Every entry in this file is a machine-learned estimate of what the listed functional would return, not a calculated or measured result. Some random noise has been added.

The value we adopt for the estimated HSE06 defect-pair binding energy (all species neutral, positive for attraction) of interstitial Al with substitutional Cl on the As site as its nearest neighbour in In0.5Ga0.5As, with In and Ga in alternate (001) planes (the real alloy is mostly random) is 0.7 eV.
When the Te-on-N substitution in the first coordination shell of a single Li interstitial in Si3N4 (P63/m) is treated with estimated HSE06, the pair binding energy (energy of the isolated neutral defects minus that of the neutral pair) is 0.12 eV.
Here the binding energy for the 1NN complex of a single Mn interstitial with an extra Na atom between lattice sites in bixbyite Sc2O3 (remark: all defects neutral) is given by estimated HSE06 as about 0.61 eV.
Applied to one Pd atom in an interstitial position in the first coordination shell of a single Br atom replacing O in tetragonal SrTiO3, estimated HSE06 gives the pair binding strength (energy by which the neutral pair lies below its separate neutral constituents) as 0.29 eV.
With estimated HSE06, the pair binding energy for the 1NN complex of the S interstitial with Si occupying one Ge site in rutile GeO2 (remark: all defects neutral) is 0.5 eV.
In the case of a complex of an interstitial Ti atom and P occupying one O site at nearest-neighbour separation in cuprite Cu2O, the binding energy (drop in energy from two distant neutral defects to one neutral pair) from estimated HSE06 is about 1.5 eV.
With estimated HSE06, the pair binding energy (energy of the isolated neutral defects minus that of the neutral pair) for Cd occupying one Zr site and a single Fe interstitial side by side in HfZrO4 (Pc) is 5.3 eV.
Note that the estimated HSE06 binding energy (energy released when two neutral defects form a neutral pair) for one La atom in place of a host Be atom and Fe at an interstitial site in adjacent positions in the BeO (P63mc) lattice is -0.3 eV.
The table lists the estimated HSE06 pairwise binding energy for substitutional H on the As site with a single P atom replacing As as its nearest neighbour in zinc-blende BAs (remark: all defects neutral) as 0.7 eV.
The entry for the Fe interstitial adjacent to a single N atom replacing S in bulk 2H-WS2 records the estimated HSE06 neutral binding energy (referenced to the two isolated neutral defects, positive if pairing is favoured) as 2.0 eV.
We report the estimated HSE06 pair binding energy (energy of the isolated neutral defects minus that of the neutral pair) for one Bi atom in place of a host Hf atom with Fe at an interstitial site as its nearest neighbour in polar orthorhombic HfO2 as 2.15 eV.
The estimated HSE06 prediction for the neutral-pair binding energy (positive when the pair is more stable than its separate neutral parts) of the Nb interstitial with P substituting for C as its nearest neighbour in 4H-SiC is 0.8 eV.
The pairing energy (isolated neutral defects minus neutral pair, positive if bound) obtained with estimated HSE06 for the vanadium interstitial immediately neighbouring B on the Al sublattice in zinc-blende AlAs is 1.1 eV.
For the binding energy (drop in energy from two distant neutral defects to one neutral pair) of the P_Sc substitutional defect in the first coordination shell of the Cl_i defect in Sc2O3 (Ia-3), estimated HSE06 yields about 5.1 eV.
The defect-defect binding energy obtained with estimated HSE06 for interstitial Hf as a nearest neighbour of the Pt_i defect in bixbyite Sc2O3 (remark: all defects neutral) is 2.56 eV.
